Rough figures, taken from calculations and perturbed at random

When a nearest-neighbor pair of Hf on the Al site and Ga substituting for Al in wurtzite AlN (P63mc) is calculated with approximate HSE06, the stabilization energy of the pair in Ga_Al(0) + Hf_Al(-1) → Ga_Al–Hf_Al(-1) is 0.75 eV.
When Mg on Ti's site next to interstitial H in tetragonal SrTiO3 (I4/mcm) is calculated with approximate HSE06 (remark: sensitive to the host's soft mode; the perfect host can distort, which the reference lacks), the pair binding energy at total charge -1 is 0.03 eV.